# Learned estimates of DFT results for known or invented materials (not first-principles results)

compound  space group  method  remark  top optical phonon [cm⁻¹]
ZnInAlSe4  I-4  ML-r²SCAN+rVV10  without LO-TO splitting  365
CdSb2Zn  Pca21  ML-r²SCANh  without LO-TO splitting  193
BiO7TlY2  P21/c  ML-r²SCANh  without LO-TO splitting  675
NTi2  P-31m  ML-DFT-r2SCAN  without LO-TO splitting  610
BaSrCoIN2  Pmc21  ML-DFT-r2SCAN  without LO-TO splitting  799
O5P2  Pnma  ML-r²SCAN+rVV10  without LO-TO splitting  1410
Hf4O24P6Sr  R-3  ML-DFT-r2SCAN  without LO-TO splitting  1233
Hf5InSi3Zn4  P4mm  ML-DFT-r2SCAN  without LO-TO splitting  347